* V-terminated SrVO3(001)/CuPd(110) interface: ML-r2SCAN+rVV10 (remark: this method failed a lab check) W_sep 1.5 J/m^2